Approximate values from a learned model for materials that may not exist.

PbAs2Te4 (R-3m, rhombohedral) was studied in ML-r2SCAN+rVV10 and r2SCAN, where its ν of the strongest IR band equals 43 1/cm.